Properties predicted by machine learning for known or invented materials (not first-principles results)

Crystal	Symmetry	Method	Mean longitudinal polar phonon [meV]
NiBi(SeO3)2Cl	Cmc21	ML-r2SCAN	40.3
LiMoTe₂	No. 2	ML-r2SCAN	26.6
CsAgO	No. 139	ML-r2SCAN+rVV10 and r2SCAN	23.2
BaSrCr6O20	P21/c	ML-r2SCAN	35.6
Hf₂N₂O	No. 164	ML-r2SCAN	74.8
Ca2Ti3Bi6Cl2O16	Cmcm	ML-r2SCAN	51.6
Li₂TiO₃	No. 15	ML-r2SCAN	86.0
Ca₃(BO₃)As	No. 194	ML-r2SCAN	44.0
YBiP₂O₈	No. 119	ML-r2SCAN	59.2
IrSbS	No. 61	ML-r2SCAN+rVV10 and r2SCAN	26.1
Ag₂LaCO₄	No. 82	ML-r2SCAN	33.8
Fr₂PtF₆	No. 164	ML-r2SCAN	19.3
Ag4GeO4	P-1	ML-r2SCAN	31.6
RbLuS₂	No. 194	ML-r2SCAN+rVV10 and r2SCAN	33.9
Li₂BiSbO₆	No. 34	ML-r2SCAN	60.5
Ba6YGa(BO3)6	R-3	ML-r2SCAN	52.4